# Approximate values from a learned model for materials that may not exist

ML-r²SCAN+rVV10 shifted to the HSE06 gap gives C10H9Cl2NBa3 (P-1) a theoretical maximum power conversion efficiency of a 0.5 μm thick solar cell from direct absorption of 0.2 %.